Estimated by a model fitted to DFT

wurtzite AlN in P63mc, Sc on Al's site next to interstitial Cl | estimated HSE06 | Eb for Sc_Al^0 + Cl_i^1+ -> (Sc_Al–Cl_i)^1+ (isolated defects minus complex): 0.43 eV
ordered Hf0.5Zr0.5O2 in Pc, hydrogen–boron complex (H_i–B_Hf), an ordered alloy | surrogate HSE06 | Eb for B_Hf^1- + H_i^1+ -> (B_Hf–H_i)^0 (isolated defects minus complex): 1.3 eV
theta-aluminium oxide, strontium–iodine complex (Sr_Al–I_O) | ML-estimated HSE06 | Eb for I_O^1+ + Sr_Al^1- -> (I_O–Sr_Al)^0 (isolated defects minus complex): 1.17 eV
quartz (silicon(IV) oxide) in P3221, copper–magnesium complex (Cu_i–Mg_Si) | ML-estimated HSE06 | Eb for Mg_Si^0 + Cu_i^2+ -> (Mg_Si–Cu_i)^2+ (isolated defects minus complex): 1.98 eV